# Surrogate-model predictions for materials that may not exist (not simulated directly)

Calculations on Rh1 Sc4 Zr3 [I4/mmm] with ML-r2SCAN yield a mean imaginary dielectric constant ε₂ due to interband transitions at wavelengths of 800 to 2500 nm of 44.0.